Surrogate-model predictions

Q: What does surrogate r2SCAN give for diffusion of oxygen-site tellurium via oxygen vacancies in α-quartz silica (No. 154) (doubly positive)?
A: The migration barrier is 4.12 eV.

Q: What does estimated HSE06 give for cobalt diffusing interstitially in zinc-blende ZnSe (No. 216) (singly positive)?
A: The migration barrier is 0.45 eV.

Task: estimate the ML-HSE06 result for nitrogen diffusing interstitially in rhombohedral yttrium oxyfluoride (No. 166) (triply positive).
Answer: migration barrier 1.32 eV

Q: What does ML-predicted r2SCAN give for As migration by the interstitial mechanism in Sc2O3 (Ia-3) (bixbyite, charge +3)?
A: The migration barrier is 1.95 eV.